formula & symmetry & theory & predicted band gap [eV] \\
\hline
BiScS₃ & R3m, #160 & ML-HSE & 2.10 \\
La₃InO₆ & Cmcm, #63 & ML-HSE & 4.04 \\
ordered Sn₀.₂₅Ge₀.₂₅Si₀.₅ & I-42d, #122 & ML-HSE & 1.00 \\
Sc₃RhS₆ & R-3, #148 & ML-HSE & 1.79 \\
PbTl₁₅O₂₄ & P-1, #2 & ML-GW (G0W0 from HSE06) & 0.41 \\
Na₃AlO₄ & Pnma, #62 & ML-HSE & 4.75 \\
Li₂Zr₂Se₅ & Cmcm, #63 & ML-HSE & 1.36 \\
InGa₂B₃O₅F₈ & P1, #1 & ML-HSE & 6.07 \\
Bi₂Te₃ & P-31c, #163 & ML-HSE & 0.86 \\
Na3PO2S2 & Pbca & ML-HSE & 4.72 \\
Cs₂CaGeTe₄ & Fddd, #70 & ML-HSE & 1.60 \\
Sc2(SeO3)3·3H2O & R3c & ML-HSE & 6.21 \\